A fitted model's guesses:

[ML-r²SCAN] Ge4SiS4TeSe5 (P-4) (remark: without LO-TO splitting): top optical phonon = 477 cm-1
[ML-r²SCAN] GdLiP4O12 (P21/c) (remark: without LO-TO splitting): top optical phonon = 1338 cm-1
[ML-r²SCAN] Zn2CrAu3O12 (P2/m) (remark: without LO-TO splitting): top optical phonon = 776 cm-1
[ML-r²SCAN+U] Mg2F5·2H2O (C2/c) (remark: without LO-TO splitting): top optical phonon = 3740 cm-1
[ML-r²SCAN] potassium perrhenate (Pnma) (remark: without LO-TO splitting): top optical phonon = 1004 cm-1
[ML-HSE] lanthanum rhodate (R-3) (remark: without LO-TO splitting): top optical phonon = 617 cm-1
[ML-r²SCAN+rVV10] Ti2Se5 (P1) (remark: without LO-TO splitting): top optical phonon = 351 cm-1
[ML-r²SCAN] BiLaSeO6 (P-31c) (remark: without LO-TO splitting): top optical phonon = 681 cm-1